{"compound": "HgTeO3", "space_group": "P-1", "method": "ML-HSE06 hybrid DFT", "predicted band gap [eV]": 3.6}
{"compound": "NbMoMn3P5", "space_group": "Pmc21", "method": "ML-HSE06 hybrid DFT", "predicted band gap [eV]": 0.0}
{"compound": "La4InAlTiTa4O20", "space_group": "P-1", "method": "ML-HSE06 hybrid DFT", "predicted band gap [eV]": 2.4}
{"compound": "K3SbSe3", "space_group": "P213", "method": "ML-DD-r2SCANH with spin-orbit coupling", "predicted band gap [eV]": 3.8}
{"compound": "GaTeBr", "space_group": "Pbca", "method": "ML-G0W0 with spin-orbit coupling", "predicted band gap [eV]": 3.3}
{"compound": "NaNdS2", "space_group": "R-3m", "method": "ML-HSE06 hybrid DFT", "remark": "4f levels left out", "predicted band gap [eV]": 3.0}
{"compound": "Sn4Se3", "space_group": "P-31m", "method": "ML-HSE06 hybrid DFT", "predicted band gap [eV]": 0.0}
{"compound": "Ag24Te8BrF7", "space_group": "R3", "method": "ML-HSE06 hybrid DFT", "predicted band gap [eV]": 0.9}
{"compound": "Si8K10N6O5", "space_group": "P21", "method": "ML-HSE06 hybrid DFT", "predicted band gap [eV]": 2.0}
{"compound": "AgScV2O7", "space_group": "C2", "method": "ML-HSE06 hybrid DFT", "predicted band gap [eV]": 3.3}
{"compound": "Cs2Mg3Nb2Cd4O13", "space_group": "P1", "method": "ML-HSE06 hybrid DFT", "predicted band gap [eV]": 3.8}
{"compound": "Sr4ZrInGa3N8", "space_group": "P-1", "method": "ML-DD-r2SCANH with spin-orbit coupling", "predicted band gap [eV]": 3.3}
{"compound": "AgSbTe3", "space_group": "C2/m", "method": "ML-HSE06 hybrid DFT", "predicted band gap [eV]": 0.0}
{"compound": "In2PaV3(PO4)6", "space_group": "P1", "method": "ML-HSE06 hybrid DFT", "predicted band gap [eV]": 2.5}
{"compound": "FrYF4", "space_group": "P212121", "method": "ML-HSE06 hybrid DFT", "predicted band gap [eV]": 8.2}
{"compound": "Cu2H2C7BrNO3", "space_group": "P42/m", "method": "ML-HSE06 hybrid DFT", "predicted band gap [eV]": 2.3}
{"compound": "Ag2B2TeSe3", "space_group": "C2", "method": "ML-HSE06 hybrid DFT", "predicted band gap [eV]": 2.2}
{"compound": "Th6ReTe5", "space_group": "C2/m", "method": "ML-HSE06 hybrid DFT", "predicted band gap [eV]": 0.0}
{"compound": "Pb3Lu4B6GeO20", "space_group": "C2/m", "method": "ML-HSE06 hybrid DFT", "predicted band gap [eV]": 4.9}
{"compound": "Pu2Cl8F", "space_group": "P-1", "method": "ML-HSE06 hybrid DFT", "predicted band gap [eV]": 0.9}
{"compound": "NaTl3Mn2Sn2Te8", "space_group": "P222", "method": "ML-HSE06 hybrid DFT", "predicted band gap [eV]": 1.0}
{"compound": "MgPaSn3Br18", "space_group": "C2/c", "method": "ML-DD-r2SCANH", "predicted band gap [eV]": 2.6}
{"compound": "MgCoB4", "space_group": "F-43m", "method": "ML-HSE06 hybrid DFT", "predicted band gap [eV]": 0.0}
{"compound": "RaAg2GeS4", "space_group": "I-42m", "method": "an ML model of an optimally tuned hybrid with spin-orbit coupling", "predicted band gap [eV]": 2.1}